# Properties predicted by machine learning for materials that may not exist (not simulated directly)

ML-r2SCAN predicts that amorphous Co62Fe19Si10B9 (remark: a learned potential made the glass) has an E_form of -0.02 eV/atom.